Compound, Space group, System, Functional, Remark, Defect formation energy at mid-gap [eV]
CuHg2CoTe4 (copper mercury cobalt telluride), #31, "tellurium vacancy (V_Te), in the growth that favours it most", ML-r2SCAN with HSE06 band edges, further charges may be stable, 1.33
Ca3In2Si3O12, Ia-3d, "Ca vacancy, in the growth that favours it most", ML-r2SCAN with HSE06 band edges, further charges may be stable, 1.84